Surrogate-model predictions

hcp Os (0001) covered by tetragonal PaAs2 (001) by ML-r²SCAN+rVV10 → separation work 3.1 J/m^2
P63/mmc Ti2AlN(0001) on I-42d AgGaSe2(103) by ML-r²SCAN+rVV10 (remark: this method failed a lab check: work of separation) → separation work 3.2 J/m^2
Pm-3m VRh3(111) on Pm-3m MgAg(111) by ML-r²SCAN+rVV10 → separation work 3 J/m^2
hexagonal La (0001) covered by fcc Pt (100) by ML-r²SCAN+rVV10 → separation work 4.8 J/m^2